Rough figures, taken from calculations and perturbed at random.

The approximate DFT-HSE06 functional places the maximum saddle-point energy of jumps in which the solute moves for vacancy-mediated selenium diffusion on the arsenic sublattice in GaAs (q=+2) (remark: The guest and the vacancy have formal charges of one sign, so they may repel, and be kept together only by the definition) at 2.14 eV.
Going by approximate r2SCAN+rVV10, the unrelaxed separation energy per unit area for monolayer PtS2 on ZrTe2 should be 0.8 J/m².
With approximate DFT-r2SCAN, the impurity energy in bulk Si0.5Ge0.5 relative to bulk germanium for Cl (interstitial) at the boundary between the Si0.5Ge0.5 layer and the underlying Ge(001) (areal density 1.55 × 10¹⁴ cm⁻²) (remark: the alloy is an ordered stand-in) is about -0.32 eV.
For a system consisting of interstitial fluorine (F(i)) diffusion in hexagonal SiC (#186, 4H, q=-1), the approximate DFT-r2SCAN Em in the (0 0 1) plane is 2.5 eV.
